Output of a DFT surrogate for known or invented materials (not simulated directly)

[ML-DFT-r2SCAN] Pd4SiTaZn (P-6m2): ε_2^inter(5 eV) = 7.89
[ML-DFT-r2SCAN] BiCGeSr4 (Cmcm): ε_2^inter(5 eV) = 6.02
[ML-DFT-r2SCAN] CuRhScY (F-43m): ε_2^inter(5 eV) = 10.3
[ML-DFT-r2SCAN] ZrMoGe2 (I41/amd): ε_2^inter(5 eV) = 13.6
[ML-DFT-r2SCAN] CuNi11Y (C2/m): ε_2^inter(5 eV) = 5.82
[ML-DFT-r2SCAN] Al5Os2Pt (I4/mmm): ε_2^inter(5 eV) = 11.4
[ML-DFT-r2SCAN] Au4ScZn6 (P-6m2): ε_2^inter(5 eV) = 4.62
[ML-DFT-r2SCAN] Lu4Zn6Si4Pd2RuAu2 (P-6m2): ε_2^inter(5 eV) = 8.40